La8Sb3PS4 [I-4] / ML-r2SCAN+rVV10 / minimum unscreened plasma energy over polarizations 2.72 eV
Co2Ni2Ge [R-3m] / ML-r²SCAN / minimum unscreened plasma energy over polarizations 4.26 eV
La2HfNi2Ge2O4 [P-6m2] / ML-r²SCAN / minimum unscreened plasma energy over polarizations 0.43 eV
LaCu2As2 [P4/nmm] / ML-r²SCAN / minimum unscreened plasma energy over polarizations 1.59 eV
Sc2GaMg [P21/m] / ML-r²SCAN / minimum unscreened plasma energy over polarizations 2.34 eV
La2PtAl3 [P63/mmc] / ML-r²SCAN / minimum unscreened plasma energy over polarizations 3.08 eV
V2Ir2Si2N [C2/m] / ML-r²SCAN / minimum unscreened plasma energy over polarizations 2.20 eV
V4ZnO2 [Cmcm] / ML-r²SCAN / minimum unscreened plasma energy over polarizations 1.55 eV